Surrogate-model predictions

ML-HSE06 gives a single O vacancy and Re on the Si sublattice side by side in zircon, ZrSiO4 a binding energy associated with Re_Si(-1) + v_O(-1) → Re_Si–v_O(-2) of 2.46 eV.